Estimates from a network trained on simulations for possibly hypothetical materials (not simulated directly).

## triclinic C20H14Br2O8 (P-1, no. 2)
ML-r2SCAN+rVV10 shifted to the HSE06 gap results
limiting efficiency of a 0.5-micrometre-thick solar cell based on the direct absorption spectrum: 0.8 %

## triclinic SrBi6PtCl2O11 (P1, no. 1)
ML-r2SCAN + spin-orbit coupling results
r²SCAN bandgap including SOC: 1.72 eV

## tetragonal Li2BiSnO5 (P4/nmm, no. 129)
ML-r2SCAN+rVV10 results
total magnetic moment per atom: 0.000 Bohr magnetons per atom

## rhombohedral Cs4La3BiSe8 (R-3m, no. 166)
ML-r2SCAN+rVV10 results
effective mass of holes in the a–b plane: 1.08 m₀

## tetragonal Zn4MnTe4Se (I-4, no. 82)
ML-HSE results
estimated smallest direct band-gap energy E_g,dir: 2.46 eV

## orthorhombic KNiAsO4 (Pmm2, no. 25)
ML-r2SCAN+U results
total magnetic moment per atom: 0.000 Bohr magnetons per atom

## RbAlSe2 (I4/mcm)
ML-r2SCAN+rVV10 shifted to the HSE06 gap results
threshold energy for direct absorption of 10 per micrometer: 4.77 eV

## orthorhombic Sc3HfIr12 (Pbcm, no. 57)
ML-r²SCAN results
P(E_F): 0 %

## La18Zn18In3Ir4Au9 (P-1)
ML-r²SCAN results
localized surface plasmon resonance quality factor −ε_1/ε_2 at 633 nm: 0.28

## cubic NiRuIn2 (Fm-3m, no. 225)
ML-r²SCAN results
average interband dielectric loss factor ε″ over the 800–2500 nm band: 26.2

## trigonal MgGa3Ni18Au2 (P321, no. 150)
ML-r²SCAN results
second-order elastic constant C12: 155 GPa

## NbSbO5 (C2)
ML-HSE results
atomic volume: 12.2 Å^3/atom

## trigonal Sr6Ti3Sn6Ir2Pt (P-3m1, no. 164)
ML-r²SCAN results
second-order elastic constant C11: 104 GPa

## Nd2MgTiS6 (P21/c), at 300 K
ML-r²SCAN results
median phonon mean free path for heat conduction: 30.3 nm

## orthorhombic Ca5Zn6 (Immm, no. 71)
ML-r²SCAN results
estimated band gap in the presence of spin-orbit coupling: 0.01 eV

## CaCo2Mn2O8 (Imm2)
ML-r2SCAN+U results
second-order elastic constant C66: 57.0 GPa

## a-Hf0.59Pb0.2Al0.12Mg0.09O0.79N0.57
ML-r2SCAN+rVV10 results
remark: a learned potential made the glass
average nearest-neighbor bond length: 2.159 Å

## tetragonal Ir4In3Si (I4/mmm, no. 139)
ML-r²SCAN results
reflectivity for light of wavelength 650 nm: 51.9 %

## hexagonal Mn2Rh4MgGe (P-6m2, no. 187)
ML-r²SCAN results
unscreened free-carrier plasma energy ħω_p: 3.71 eV

## Y5Mn2Au (I4/mcm)
ML-r²SCAN results
lowest-energy plasmon: 12.2 eV

## tetragonal Ag2HgGeTe4 (I-42m, no. 121), (001) slab
ML-r2SCAN+rVV10 results
directionally averaged tensile surface stress: 0.22 N/m

## rhombohedral ZnSn2I6 (R-3, no. 148)
ML-r2SCAN+rVV10 results
cohesive energy: 2.44 eV atom⁻¹

## orthorhombic CaLa2As3 (Immm, no. 71)
ML-r²SCAN results
reflectivity for light of wavelength 633 nm: 26.6 %

## a-Nb89N11 (at.%)
ML-r²SCAN results
remark: a learned potential made the glass
average coordination number Z: 12.2